| Crystal | Symmetry | System | Theory | Remark | Result |
|---|---|---|---|---|---|
| crystalline Ti3HfN4 on amorphous HfO2 | - | - | ML-r2SCAN | a learned potential made the glass; this method failed a lab check | effective work function 3.6 eV |
| tungsten-niobium-cobalt-silicon metallic glass (48 at.% W, 44 at.% Nb, 4 at.% Co and 4 at.% Si) | - | - | ML-r2SCAN | a learned potential made the glass; the modulus is about 15% above a fully relaxed glass's | elastic modulus 162 GPa |
| lithium gallium oxide Li₃GaO₃ | Pnma | (001) slab | ML-r²SCAN+U | - | ionisation energy 5.4 eV |
| amorphous SiO2/HfO2 with an oxide layer of 75% Zr and 25% Rb | - | - | ML-r2SCAN | a learned potential made the glass; this method failed a lab check; the HfO2 is largely crystalline | threshold voltage shift -0.67 V |